Machine-learning estimates, not calculations

## TaMoN (001) [P4/nmm] deposited on Be2C (111) [Fm-3m]
ML-estimated r2SCAN+rVV10 results
remark: this method failed a lab check: work of separation
work of separation: 1.07 J/m2

## LiGa (110) [Fd-3m] deposited on LaAlO3 (11-20) [R-3c]
ML-estimated r2SCAN+rVV10 results
remark: this method failed a lab check: work of separation
work of separation: 1.06 J/m2

## Mo5Si3 (110) [I4/mcm] deposited on TaP (001) [I41md]
ML-estimated r2SCAN+rVV10 results
work of separation: 5.03 J/m2

## Tl (0001) [P63/mmc] deposited on NiSi (111) [Pnma]
ML-estimated r2SCAN+rVV10 results
work of separation: 1.83 J/m2

## Fd-3m Ti2C(110) on R-3m NaHF2(01-12)
ML-estimated r2SCAN+rVV10 results
remark: this method failed a lab check: work of separation
work of separation: 1.57 J/m2

## TiAl (101) [P4/mmm] deposited on HfSiO4 (110) [I41/amd]
ML-estimated r2SCAN+rVV10 results
remark: this method failed a lab check: work of separation
work of separation: 1.31 J/m2

## ZrSe3 (001) [P21/m] deposited on Cu2SiSe3 (010) [Cc]
ML-estimated r2SCAN+rVV10 results
work of separation: 0.34 J/m2

## ThNi2 (10-10) [P6/mmm] deposited on ZnS (10-10) [P63mc]
ML-estimated r2SCAN+rVV10 results
remark: this method failed a lab check: work of separation
work of separation: 2.04 J/m2

## Al (111) [Fm-3m] deposited on MgAl2Se4 (0001) [R-3m]
ML-estimated r2SCAN+rVV10 results
remark: this method failed a lab check: work of separation
work of separation: 0.26 J/m2

## LaPb3 (110) [Pm-3m] deposited on InTaO4 (010) [P2/c]
ML-estimated r2SCAN+rVV10 results
remark: this method failed a lab check: work of separation
work of separation: 1.46 J/m2

## CoSi2 (110) [Fm-3m] deposited on BaSb2O6 (10-11) [P-31m]
ML-estimated r2SCAN+rVV10 results
remark: this method failed a lab check: work of separation
work of separation: 1.93 J/m2

## CuPd(110) on SrSnO3(001) (orthorhombic perovskite structure)
ML-estimated r2SCAN+rVV10 results
remark: this method failed a lab check: a work of adhesion's change between two substrates
work of separation: 1.51 J/m2

## Cs (111) [Im-3m] deposited on MgB2 (10-11) [P6/mmm]
ML-estimated r2SCAN+rVV10 results
work of separation: 0.59 J/m2

## NdCd (100) [Pm-3m] deposited on PrAlO3 (01-12) [R-3c]
ML-estimated r2SCAN+rVV10 results
remark: this method failed a lab check: work of separation
work of separation: 1.89 J/m2

## TaC (100) [Fm-3m] deposited on PrBr3 (11-20) [P63/m]
ML-estimated r2SCAN+rVV10 results
remark: this method failed a lab check: work of separation
work of separation: 0.4 J/m2

## Zn (0001) [P63/mmc] deposited on NaLuS2 (10-14) [R-3m]
ML-estimated r2SCAN+rVV10 results
remark: this method failed a lab check: work of separation
work of separation: 0.63 J/m2